Crystal & Theory & Electron barrier [eV] \\
\hline
tantalum(110) on a lead tungstate (101) substrate & ML-r2SCAN+rVV10 with HSE06 band edges & 1.3 \\
chromium(110) on an α-silicon nitride-structured silicon nitride (10−10) substrate & ML-r2SCAN+rVV10 with HSE06 band edges & 3.6 \\